Machine-learning estimates for possibly hypothetical materials:

- rhombohedral ordered BaSe0.5S0.5 (R-3m), C_Se center, under the most favorable growth conditions for the defect: ML-r2SCAN+rVV10 with HSE06 band edges (remark: further charges may be stable) formation energy with Fermi level in mid gap 2.83 eV
- Ca3ZnO4 (P4/nmm): ML-r2SCAN+rVV10 energy of formation -2.82 eV/atom
- Sr6WS6F6 (R-3): ML-hybrid DFT (HSE06) predicted band gap 2.25 eV
- amorphous BeSiO3/monolayer tungsten disulfide: ML-r2SCAN with hybrid band edges (remark: a learned potential made the glass; this method failed a lab check) electron barrier 2.78 eV
- tetragonal BaO14VZn7 (P4mm), (113) facet: ML-DFT (r2SCAN) surface energy 0.76 J/m2
- amorphous Nb49Ge27Ti24 oxide: ML-r2SCAN+rVV10 (remark: a learned potential made the glass) formation energy -2.65 eV/atom
- trigonal KNb6S8 (P-3), (11-21) facet: ML-DFT (r2SCAN) work function 4.02 eV
- orthorhombic Al7CaTi5 (Imm2): ML-DFT (r2SCAN) predicted band gap 0.00 eV
- monoclinic La4SiSn2 (C2/m), La_Sn–Sn_La double antisite, charge: 0: ML-DFT (r2SCAN) energy to exchange two nearby atoms 2.59 eV
- F-43m CdTe(110) on I-4 Cu2ZnGeTe4(001): ML-r2SCAN+rVV10 with HSE06 band edges valence offset (film less substrate) -0.45 eV
- body-centered tetragonal indium, dilute Li impurity: ML-DFT (r2SCAN) heat of solution from its element -0.32 eV
- monoclinic K12Pr10S20Se3 (P2): ML-hybrid DFT (HSE06) (remark: 4f levels left out) predicted band gap 1.49 eV